At the ML-r2SCAN meta-GGA level, tetragonal Cr2In2K (space group P4_2/mnm, #136) shows an unscreened plasma frequency ω_p from the r²SCAN functional of 2.06 eV.